According to ML-r²SCAN+rVV10 with HSE06 band edges, HfGeO$_4$(112) (scheelite structure) with a Ni(111) overlayer has an electron barrier of 2.89 eV. According to ML-r²SCAN+rVV10 with HSE06 band edges, Nb(110) on BaWO4(001) (scheelite structure) has an electron barrier of 1.48 eV.